Machine-learning estimates, not calculations

Compound & System & Method & Remark & Result \\
\hline
tetragonal SrTiO3 & vacancy of Sr next to interstitial N & surrogate HSE06 & shallow levels aren't counted & charge transition level (+1/0) below the conduction band minimum 2.27 eV \\
silicon & nearest-neighbor pair of a Mn interstitial and interstitial C & ML-predicted HSE06 & shallow levels aren't counted & transition level for 0/-1 relative to the VBM 1.04 eV \\